Values estimated by a neural network for materials that may not exist (not calculations):

compound  symmetry  theory  remark  result
GaSrSi  I41md, #109  ML-r2SCAN meta-GGA  -  formation energy -0.56 eV/atom
a-Al-Ba-O-N (cation ratio Al:Ba = 75:25, N/(N+O) = 0.5)  -  ML-r²SCAN+rVV10  a learned potential made the glass  formation energy -2.20 eV/atom
HoYO4  Cm, #8  ML-r2SCAN meta-GGA  without LO-TO splitting  highest zone-center phonon frequency 891 cm-1
amorphous Co57Fe12Zr20Ti11  -  ML-r2SCAN meta-GGA  a learned potential made the glass; the modulus is about 15% above a fully relaxed glass's  Young's modulus 124 GPa
NaNbO3/PbTi0.75Ge0.25O3 on SrTiO3(001)  -  an ML model of a dielectric-dependent hybrid with spin–orbit coupling  this method failed a lab check  hole barrier from the first layer into the second -1.25 eV
Pbam Pb3O4(100)/F-43m LiAlGe(110) junction, coincidence cell 2  -  ML-r²SCAN+rVV10 with HSE06 band edges  -  valence offset (film less substrate) -1.58 eV
a-HfCaBNaOx (Hf:Ca:B:Na = 33:30:31:6)  -  ML-r2SCAN meta-GGA  a learned potential made the glass  static dielectric constant 11.8
SiO2/HfO2 (amorphous, oxide dipole layer with Ti/Al = 75/25)  -  ML-r2SCAN meta-GGA  a learned potential made the glass; this method failed a lab check; the HfO2 is largely crystalline  threshold shift 0.006 V
amorphous Hf0.7Zr0.3O1.45N0.36/4H-SiC insulator-semiconductor interface  -  ML-r²SCAN with hybrid band edges  a learned potential made the glass; this method failed a lab check  electron barrier 0.18 eV
W(110) coating on BaO-ended BaZrO3(001)  -  ML-r²SCAN+rVV10  this method failed a lab check  work of separation 1.01 J/m²
In15Sc16LuO48  R3, #146  ML-HSE06 hybrid DFT  -  estimated band gap 4.90 eV
Tb18Te9P6SeS2  C2/m, #12  ML-r²SCAN+rVV10  4f levels left out  estimated band gap 0.00 eV